Machine-learning estimates, not calculations

formula & method & remark & work of separation [J/m²] \\
\hline
I4/mmm NbGa3(001) on F-43m ZnTe(110) & estimated r2SCAN+rVV10 & this method failed a lab check: work of separation & 1 \\
P-6m2 NbN(10-12) on Pm-3m YZn(110) & estimated r2SCAN+rVV10 & - & 3.68 \\